ML estimates for known or invented materials.

When P3121 Te(10-10) on P42/mnm NiF2(100) is calculated with ML-r2SCAN+rVV10 with HSE06 band edges, the valence offset (film less substrate) is 3.96 eV.
When GdNbO4(110) on BeTe(110) is calculated with ML-r2SCAN+rVV10 with HSE06 band edges (remark: 4f levels left out), the valence offset (film less substrate) is -2.91 eV.